Approximate values from a learned model for known or invented materials (not simulated directly):

With ML-r2SCAN+rVV10, we obtain for amorphous hafnium magnesium yttrium oxide (Hf0.59Mg0.38Y0.03O1.605) (remark: a learned potential made the glass) a ΔE_f of -3.50 eV per atom.